Formula & Symmetry & Theory & Density of states effective mass of holes [m_e] \\
\hline
Rb2F13 & P-1 & ML-r2SCAN meta-GGA & 13.5 \\